Predictions of a model fitted to DFT

ML-HSE06 with spin–orbit coupling run on Si0.28125Ge0.71875/Si0.90625Sn0.09375 on GaAs(110) (remark: this method failed a lab check) finished: valence band offset E_v(Si0.28125Ge0.71875) − E_v(Si0.90625Sn0.09375) = 0.27 eV
ML-r2SCAN+rVV10 run on amorphous C80B12Zr8 at 2.049 g/cm³ (remark: a learned potential made the glass) finished: E = 206 GPa